Neural-network predictions for materials that may not exist (not first-principles results).

Q: What does ML-r²SCAN+D4 give for the (112̄2) VSe₂Cl₂ surface (space group P3̄1m)?
A: The surface energy per unit area is 0.21 J/m2.

Q: What does ML-r²SCAN+rVV10 give for amorphous Si56Zn26Ti13Mg5 oxide (remark: a learned potential made the glass)?
A: The mass density is 3.09 g cm⁻³.

Q: What does ML-r2SCAN give for a NbPtSi contact on ZnS(110)?
A: The interface energy E_int is 1.40 J/m2.

Q: What does an ML model of a dielectric-dependent hybrid with spin–orbit coupling give for the β-(Al₀.₃₇₅Ga₀.₆₂₅)₂O₃/β-Al₀.₇₅In₀.₅Ga₀.₇₅O₃ heterojunction, coherently strained to (010)-oriented β-Al₀.₂₅Ga₁.₇₅O₃ (remark: this method failed a lab check)?
A: The VBM of β-Al₀.₇₅Ga₁.₂₅O₃ relative to β-Al₀.₇₅In₀.₅Ga₀.₇₅O₃ is -0.05 eV.

Q: What does ML-HSE06 with spin–orbit coupling give for the In₀.₅Al₀.₀₆₂₅Ga₀.₄₃₇₅As/Al₀.₇₅Ga₀.₂₅As₀.₄₃₇₅Sb₀.₅₆₂₅ heterojunction, coherently strained to (110)-oriented CdS₀.₄₃₇₅Se₀.₅₆₂₅ (remark: this method failed a lab check)?
A: The VBM of In₀.₅Al₀.₀₆₂₅Ga₀.₄₃₇₅As relative to Al₀.₇₅Ga₀.₂₅As₀.₄₃₇₅Sb₀.₅₆₂₅ is -0.11 eV.

Task: estimate the ML-r²SCAN with hybrid band edges result for the amorphous Hf₀.₇Ti₀.₃O₁.₄₅N₀.₃₆/single-layer MoS₂ insulator-semiconductor interface (remark: a learned potential made the glass; this method failed a lab check).
Answer: conduction band offset (Hf₀.₇Ti₀.₃O₁.₄₅N₀.₃₆ minus MoS₂) 1.33 eV

Q: What does ML-r2SCAN give for KCaVO₄ (space group Cmcm)?
A: The predicted E_gap is 4.02 eV.

Task: estimate the ML-r2SCAN result for Hf₂TiNb₉Cu₆N₆ (space group Pm).
Answer: bulk modulus B 215 GPa

Q: What does ML-r²SCAN with HSE06 band edges give for Cu-site In (In_Cu) in NaCu₂AsS₄ (space group I4̄2m) (remark: further charges may be stable)?
A: The (0/+) charge transition level above the VBM is 0.92 eV.

Q: What does ML-r²SCAN+rVV10 with HSE06 band edges give for the Nb₂CS₂/single-layer HfSe₂ contact (remark: this method failed a lab check)?
A: The n-type Schottky barrier height is 0.88 eV.

Q: What does ML-r²SCAN+rVV10 give for the (10-17) surface of Cu4S3 (space group R-3m)?
A: The workfunction is 5.48 eV.

Q: What does ML-r²SCAN+rVV10 give for ordered GeTe₀.₂₅Se₀.₇₅ (space group Pmn2₁) (temperature: 300)?
A: The average LTC at 300 K excluding isotope scattering, from r2SCAN Boltzmann transport calculations is 1.99 W m⁻¹ K⁻¹.

Q: What does ML-r2SCAN give for Ba3NaHf2GeF19 (space group P23)?
A: The static dielectric constant ε0 is 8.9.

Task: estimate the ML-r²SCAN+rVV10 result for C₃H₁₀CaNO₉As₃ (space group P1̄).
Answer: mh* 14.8 m_e

Task: estimate the ML model of a dielectric-dependent hybrid with spin–orbit coupling result for the PbSnO₃/KNbO₃ heterojunction, coherently strained to (001)-oriented PbHfO₃ (remark: this method failed a lab check).
Answer: VBM of PbSnO₃ relative to KNbO₃ 0.23 eV

Task: estimate the ML-r2SCAN result for MgGa₂GeN₄ (space group I4̄2m) (temperature: 300).
Answer: average LTC at 300 K excluding isotope scattering, from r2SCAN Boltzmann transport calculations 103 W m⁻¹ K⁻¹

Q: What does ML-r2SCAN give for the Al_Co–Co_Al double antisite in NbCoAl (space group P4₁22) (charge: 0)?
A: The energy required to interchange two atoms on nearby lattice sites is 0.86 eV.

Q: What does ML-r2SCAN give for Sb in Co at 750 K?
A: The free energy of grain boundary segregation is -0.67 eV.

Task: estimate the ML-r²SCAN+rVV10 with HSE06 band edges result for R3̄ ZnSnF₆(011̄2)/P6₃/mmc InGaO₃(0001), fit 2.
Answer: VBM of ZnSnF₆ relative to InGaO₃ -2.36 eV

Q: What does ML-r2SCAN give for the (110) TiFeO₃ surface (space group I4/m)?
A: The ΔE_F* (r2SCAN) is -1.11 eV.

Q: What does ML-r²SCAN+U give for SrTaO₃ (space group Pnma) (remark: without LO-TO splitting)?
A: The highest phonon wavenumber at q = 0 (without LO–TO splitting) is 736 cm^-1.

Task: estimate the ML-r2SCAN result for a ScAs contact on 4H-SiC(0001̄).
Answer: interface energy E_int 2.15 J/m2

Task: estimate the ML-r²SCAN, quasi-harmonic to first order result for CeGe₃O₈ (space group P1).
Answer: mean linear thermal expansion coefficient at 300 K from r2SCAN 5.6 ppm/K

Task: estimate the ML-r²SCAN+rVV10 result for W(110) on BaSO4(001) (baryte structure) (remark: this method failed a lab check).
Answer: W_sep 0.61 J/m2

Task: estimate the ML-r2SCAN result for Co₆₉B₁₄Fe₁₇ metallic glass (remark: a learned potential made the glass).
Answer: E_form 0.05 eV/atom

Task: estimate the ML-r2SCAN result for MoNi₃ (space group Imm2).
Answer: ωp 4.54 eV

Task: estimate the ML-r²SCAN with hybrid band edges result for the amorphous Ca₀.₉Ba₀.₁O₀.₈₆N₀.₁/GaN insulator-semiconductor interface (remark: a learned potential made the glass; this method failed a lab check).
Answer: conduction band offset (Ca₀.₉Ba₀.₁O₀.₈₆N₀.₁ minus GaN) 0.55 eV

Task: estimate the ML-r²SCAN with HSE06's shift result for a-Ge₀.₉₄Ta₀.₀₆O₁.₂₃₆N₀.₅₃ (remark: a learned potential made the glass; this method failed a lab check).
Answer: predicted band gap energy by the Tauc method 3.57 eV

Task: estimate the ML-r2SCAN result for ordered Ge₀.₁₂₅Si₀.₈₇₅O₂ (space group P3₁21).
Answer: effective mass of electrons 0.57 m_e

Task: estimate the ML-r²SCAN+rVV10 result for CaMgTl₂Bi₂Br₁₂ (space group P3̄1c).
Answer: mh* 1.21 m_e

Q: What does ML-HSE06 with spin–orbit coupling give for the AlAsSb (50% Sb)/InAlAs (12.5% In) heterojunction, coherently strained to (001)-oriented In₀.₃₇₅Al₀.₆₂₅As (remark: this method failed a lab check)?
A: The VBM of AlAs₀.₅Sb₀.₅ relative to In₀.₁₂₅Al₀.₈₇₅As is 0.46 eV.

Q: What does ML-r²SCAN with HSE06's shift give for a-Sb₄₂Ge₁₆Se₄₂ (remark: a learned potential made the glass; this method failed a lab check)?
A: The predicted band gap energy by the Tauc method is 0.63 eV.